Output of a DFT surrogate for known or invented materials (not calculations):

## Y6C4Te (Cmcm)
ML-r²SCAN results
colour CIELAB (L*): 66

## Ba10Fe7Ge3 (P63/mcm)
ML-r²SCAN results
colour CIELAB (L*): 72

## Zr6RuSe2 (P-62m)
ML-r²SCAN results
colour CIELAB (L*): 81

## Rh4Ge3Si (Pm)
ML-r²SCAN results
colour CIELAB (L*): 76

## Mg13Al14 (Im-3m)
ML-r²SCAN results
colour CIELAB (L*): 95

## LaGa5Pt2 (Immm)
ML-r²SCAN results
colour CIELAB (L*): 82

## Sc8VTe3S3 (R-3m)
ML-r²SCAN results
colour CIELAB (L*): 69

## La4VPSe2 (P2/m)
ML-r2SCAN+rVV10 results
colour CIELAB (L*): 62

## Sr4Pd (Pm-3m)
ML-r²SCAN results
colour CIELAB (L*): 85

## Pt2Zn9Ga (P4/mmm)
ML-r²SCAN results
colour CIELAB (L*): 89

## TaTi3 (Fm-3m)
ML-r²SCAN results
colour CIELAB (L*): 73

## HfCo2Cu (I4/mmm)
ML-r²SCAN results
colour CIELAB (L*): 80